Estimated by a model fitted to DFT

Q: What does estimated HSE06 give for the nearest-neighbour pair of an extra In atom between lattice sites and substitutional Sc on the In site in c-In2O3?
A: The binding energy associated with Sc_In(0) + In_i(+3) → Sc_In–In_i(+3) is 0.82 eV.

Task: estimate the ML-HSE06 result for the 1NN complex of substitutional C on the W site with Al at a site normally held by W in 2H-WS2 (space group P63/mmc).
Answer: binding energy (positive if they attract) (Al_W(-2) + C_W(-1) → Al_W–C_W(-3)) 0.04 eV

Q: What does surrogate HSE06 give for a complex of Mo in place of one Ga atom and substitutional Si on the Ga sublattice in β-Ga2O3?
A: The binding energy (positive if they attract) (Fermi level at the conduction band's bottom) is 0 eV.

Q: What does surrogate HSE06 give for the Mo_Zn-Si_Zn complex in wurtzite ZnO (space group P63mc)?
A: The binding energy evaluated at the conduction band's bottom is -0.29 eV.

Q: What does ML-estimated HSE06 give for a Mo_Cu substitution paired with a Re_Cu substitution in cuprite Cu2O?
A: The binding energy, neutral complex from neutral partners is -0.05 eV.

Task: estimate the ML-estimated HSE06 result for an interstitial C atom in the first coordination shell of Mn on the Si sublattice in beta-Si3N4.
Answer: binding energy with pair and constituents neutral 2.19 eV

Q: What does surrogate HSE06 give for the Cd_Ge-S_Ge pair in diamond-cubic Ge?
A: The binding energy evaluated at the valence band's top is 1.9 eV.

Task: estimate the ML-HSE06 result for S substituting for C and substitutional S on the C site on neighbouring sites in 4H-SiC.
Answer: fixed-charge binding energy for S_C(0) + S_C(+1) → S_C–S_C(+1) 0.33 eV

Task: estimate the estimated HSE06 result for one N atom in an interstitial position adjacent to Ba occupying one Al site in wurtzite AlN.
Answer: reaction energy gain for Ba_Al(-1) + N_i(+1) → Ba_Al–N_i(0) 1.34 eV

Q: What does estimated HSE06 give for carbon at a sulfur site beside aluminum on the zinc site in zinc-blende ZnS?
A: The binding energy for Al_Zn(+1) + C_S(-1) → Al_Zn–C_S(0) is 0.92 eV.

Task: estimate the ML-predicted HSE06 result for the F_i-Fe_i pair in silicon.
Answer: binding energy with the Fermi level at mid-gap 0.53 eV

Task: estimate the estimated HSE06 result for C replacing a Mg atom paired with a Sc_Mg substitution in rock-salt MgO.
Answer: binding energy for C_Mg(-1) + Sc_Mg(+1) → C_Mg–Sc_Mg(0) 1.08 eV

Q: What does surrogate HSE06 give for a single Ti atom replacing Hf next to Be occupying one Zr site in HfZrO4 (space group Pc) (an ordered alloy)?
A: The binding energy (positive if they attract) (Be_Zr(-2) + Ti_Hf(0) → Be_Zr–Ti_Hf(-2)) is 0.31 eV.

Task: estimate the ML-predicted HSE06 result for the Al_Ga substitutional defect as a nearest neighbour of substitutional Ca on the Ga site in zinc-blende GaAs.
Answer: neutral binding energy 0.01 eV

Q: What does estimated HSE06 give for As on the Mo sublattice directly beside Hf occupying one Mo site in bulk 2H-MoS2?
A: The neutral complex dissociation energy is 0.62 eV.

Q: What does estimated HSE06 give for an extra Co atom between lattice sites as a nearest neighbour of a single Si atom replacing B in hexagonal BN?
A: The binding energy (positive if they attract) (Si_B(-1) + Co_i(+1) → Si_B–Co_i(0)) is 2.19 eV.

Q: What does ML-estimated HSE06 give for the nearest-neighbour pair of an extra Co atom between lattice sites and Ga at a site normally held by Sn in litharge-type SnO?
A: The neutral-state association energy is 1.01 eV.

Q: What does ML-HSE06 give for Cd at a site normally held by Si directly beside Cd at a site normally held by Si in alpha-quartz SiO2 (space group P3221)?
A: The binding energy (Fermi level at the valence band's top) is 1.23 eV.

Q: What does ML-HSE06 give for the 1NN complex of an interstitial Cu atom with interstitial Be in anatase TiO2?
A: The reaction energy gain for Be_i(+2) + Cu_i(+1) → Be_i–Cu_i(+3) is -0.03 eV.

Q: What does ML-estimated HSE06 give for a complex of substitutional La on the Sn sublattice and a S_O substitution in rutile SnO2?
A: The binding energy at E_F = the conduction band's bottom is 0.14 eV.

Task: estimate the ML-predicted HSE06 result for substitutional Sn on the Ge sublattice next to a Li interstitial in zinc-blende SiGe (an ordered alloy).
Answer: charge-neutral pair binding energy 0.09 eV

Q: What does ML-estimated HSE06 give for rhenium substituting for tungsten next to tantalum substituting for tungsten in 2H-WSe2 (space group P63/mmc)?
A: The binding energy of the complex formed via Re_W(+1) + Ta_W(-1) → Re_W–Ta_W(0) is 0.37 eV.

Task: estimate the ML-estimated HSE06 result for N on F's site next to interstitial Co in fluorite CaF2.
Answer: binding energy of the complex formed via N_F(-2) + Co_i(0) → N_F–Co_i(-2) 0.65 eV

Task: estimate the ML-estimated HSE06 result for B on Hf's site next to a vacancy of Hf in monoclinic HfO2 (space group P21/c).
Answer: binding energy (positive if they attract) (Fermi level at the conduction band's bottom) -0.28 eV